Estimates from a network trained on simulations for possibly hypothetical materials (not simulated directly).

CeMnSn (space group No. 12) / ML-r²SCAN / cohesive energy: 4.00 eV/atom
La2ScRh4Ge3 (space group No. 115) / ML-r²SCAN / cohesive energy: 5.54 eV/atom
Co5Ga4As2 (space group R-3m) / ML-r²SCAN / cohesive energy: 3.82 eV/atom
BaSc2Pt2 (space group No. 139) / ML-r²SCAN / cohesive energy: 5.29 eV/atom
Sr4LaBiTe4 (space group I4/m) / ML-r²SCAN+rVV10 / cohesive energy: 4.29 eV/atom
Ga4Co5Ni14Ir (space group Pbam) / ML-r²SCAN / cohesive energy: 4.63 eV/atom
MgBa3SSe3 (space group No. 31) / ML-r²SCAN / cohesive energy: 4.48 eV/atom
ZrLa (space group Pmma) / ML-r²SCAN / cohesive energy: 4.73 eV/atom
Ti2Pt3Ga5 (space group Ibam) / ML-r²SCAN / cohesive energy: 4.77 eV/atom
GdHg8P15 (space group No. 156) / ML-r²SCAN+rVV10 / cohesive energy: 2.62 eV/atom
C5H5N6NaO (space group No. 14) / ML-r²SCAN+rVV10 / cohesive energy: 4.81 eV/atom
Ba2PdAu (space group No. 225) / ML-r²SCAN / cohesive energy: 3.58 eV/atom
RbMg4Sb2As (space group No. 123) / ML-r²SCAN+rVV10 / cohesive energy: 2.73 eV/atom
Sc3ON2 (space group No. 71) / ML-r²SCAN / cohesive energy: 6.67 eV/atom
CuAg8Zn2 (space group No. 12) / ML-r²SCAN / cohesive energy: 2.68 eV/atom
YbLu3Pu4Cu4 (space group No. 1) / ML-r²SCAN / cohesive energy: 3.89 eV/atom